Machine-learning estimates, not calculations

We ran ML-r2SCAN+rVV10 on rhombohedral B13C2(0001) on a hexagonal Tc(10-11) substrate and found that its interfacial work of separation is 5.14 J m⁻².

When cubic K2PtCl6(100) on a rhombohedral AlF3(01-12) substrate is calculated with ML-r2SCAN+rVV10, the interfacial work of separation is 0.19 J m⁻².

When tetragonal PdHg(101) on a monoclinic In6S7(001) substrate is calculated with ML-r2SCAN+rVV10 (remark: this method failed a lab check: work of separation), the interfacial work of separation is 0.63 J m⁻².

We ran ML-r2SCAN+rVV10 on face-centered cubic Ag(100) on a chalcopyrite MgGeAs2(110) substrate (remark: this method failed a lab check: work of separation) and found that its interfacial work of separation is 1.23 J m⁻².

When orthorhombic Ca3VN3(100) on a trigonal Ge2Sb2Te5(0001) substrate is calculated with ML-r2SCAN+rVV10, the interfacial work of separation is 0.77 J m⁻².

When cubic SnF3(110) on a cubic InP(110) substrate is calculated with ML-r2SCAN+rVV10, the interfacial work of separation is 0.42 J m⁻².

When I41md TaAs(001) on Cmcm Pd3Te2(010) is calculated with ML-r2SCAN+rVV10, the interfacial work of separation is 1.45 J m⁻².

We ran ML-r2SCAN+rVV10 on Fd-3m LuIr2(100) on Fm-3m NaCl(100) (remark: this method failed a lab check: work of separation) and found that its interfacial work of separation is 0.61 J m⁻².

When P-3m1 PtSe2(0001) on F-43m GaP(111)A is calculated with ML-r2SCAN+rVV10 (remark: this method failed a lab check: work of separation), the interfacial work of separation is 0.63 J m⁻².

When Fm-3m SrSe(100) on F-43m ScNiSb(100) is calculated with ML-r2SCAN+rVV10, the interfacial work of separation is 1.41 J m⁻².

When hexagonal Tb(10-11) on a NaTl-type LiGa(111) substrate is calculated with ML-r2SCAN+rVV10, the interfacial work of separation is 1.74 J m⁻².

We ran ML-r2SCAN+rVV10 on Im-3m Cr(100) on I4/mmm HfH2(101) and found that its interfacial work of separation is 2.82 J m⁻².

We ran ML-r2SCAN+rVV10 on tetragonal Co2B(110) on an α-Ti3AlC2(0001) substrate and found that its interfacial work of separation is 5.21 J m⁻².

When tetragonal RbAlF4(100) on a trigonal BaMg2Bi2(10-11) substrate is calculated with ML-r2SCAN+rVV10, the interfacial work of separation is 0.5 J m⁻².

We ran ML-r2SCAN+rVV10 on Ruddlesden-Popper Ca3Ti2O7(110) on a trigonal Rb2PtC2(10-10) substrate and found that its interfacial work of separation is 0.73 J m⁻².

When cubic Sc3InN(100) on a cubic LaSe(100) substrate is calculated with ML-r2SCAN+rVV10, the interfacial work of separation is 1.87 J m⁻².